# ML estimates

Task: estimate the ML-r2SCAN result for YSc3Fe6Co5Ir4 (P21/m, no. 11).
Answer: ΔEf -0.35 eV/atom

Q: What does ML-r2SCAN give for the F impurity in Pd at T = 900 K?
A: The ΔG_seg at grain boundaries is -0.66 eV.

Q: What does ML-r²SCAN+rVV10 with HSE06 band edges give for a film of trigonal ZrTe2 (0001) on rhombohedral MgB9N (0001) (remark: this method failed a lab check)?
A: The electron barrier height is 1.29 eV.

Task: estimate the ML-HSE06 result for C16H14Mg2O2Fe (P-1, no. 2).
Answer: predicted band gap Eg 4.34 eV